According to ML-r2SCAN, CaNiGe$_2$ in #63 has an elastic constant C$_{11}$ of 136 GPa.

According to ML-r2SCAN+U, titanium(III) metaphosphate in #9 has an elastic constant C$_{11}$ of 110 GPa.

According to ML-r2SCAN, Sc$_2$MgIn in #123 has an elastic constant C$_{11}$ of 88 GPa.

According to ML-r2SCAN, MgZnCu2O3 in C2/m has an elastic constant C$_{11}$ of 200 GPa.

At the ML-r2SCAN level, Ca$_{16}$LuSc$_3$Ge$_{12}$ in #189 shows an elastic constant C$_{11}$ of 96 GPa.

At the ML-r2SCAN level, TiAl$_4$Ge$_6$ in #121 shows an elastic constant C$_{11}$ of 120 GPa.

At the ML-r2SCAN level, HfZrCSb in #186 shows an elastic constant C$_{11}$ of 196 GPa.

At the ML-r2SCAN+U level, SrNdCrO$_4$ in #157 shows an elastic constant C$_{11}$ of 274 GPa.

According to ML-r2SCAN, Sr$_2$FeP$_2$ in #12 has an elastic constant C$_{11}$ of 90 GPa.

At the ML-r2SCAN level, LaAuZnGa2 in I-4m2 shows an elastic constant C$_{11}$ of 148 GPa.

According to ML-r2SCAN, Sr2InO3F in P4/nmm has an elastic constant C$_{11}$ of 156 GPa.

According to ML-r2SCAN, La6Zn23P in Fm-3m has an elastic constant C$_{11}$ of 121 GPa.